Estimates, from a fitted model

# ML-estimated volume per atom [Å³]; ML-estimated enthalpy of formation [eV/atom]; ML-estimated highest phonon frequency [cm^-1]; ML-estimated Young modulus [GPa]; ML-estimated Debye temperature [kelvins]
Gd2H12C8N4Si5: 11.4, -0.46, 2728, 59, 410
Eu4Bi2O9: 15.7, -2.78, 613, 120, 300
Sr2Ca3As4: 27, -1.26, 238, 69, 270
YbDyCo: 24, -0.18, 190, 44.8, 160
RbK3Te2 (space group C2/m): 46, -1.22, 116, 16.2, 140
RbFeCrFO4 (space group P21/m, No. 11): 15.7, -2.07, 958, 54, 300
CeY2: 34, -0.05, 156, 42.6, 180
Lu6Ba4Si43 (space group P63/mcm, No. 193): 19.1, -0.26, 450, 130, 410
Tl6TaP3O: 25, -0.35, 496, 36.6, 130
C6H11N2PTe4: 14.9, 0.02, 3037, 12.9, 180
Li5HN2: 9.6, -0.53, 1634, 87, 680
Li3AlBi2: 23, -0.45, 346, 56, 240
Nd3Cd2Sb3O14: 13.2, -2.45, 753, 187, 430
Ca3Sc2O8: 12.5, -3.17, 742, 163, 570
CeGdSnRu7: 17.2, -0.26, 303, 156, 250
Ba8H7IO2Ru (space group P-1): 24, -1.16, 942, 38.4, 180
Cs2Pt0.1Pd0.9Cl4I2: 33, -1.25, 322, 17.3, 130
Mn6S5O16 (space group Pnma, No. 62): 12.8, -1.73, 1014, 73, 400
Sb13Co4 (space group Pmn21, No. 31): 23, -0.15, 269, 147, 300
Co3Ge4: 13.9, -0.17, 317, 183, 380
Cu(BS2)2: 15.3, -0.51, 746, 108, 430
HoAgAs2: 20, -0.80, 203, 104, 250
Sr2Li(PO4)2: 13.1, -3.09, 1162, 92, 460
K2Mo12P18H6O: 15.6, -0.49, 1113, 121, 370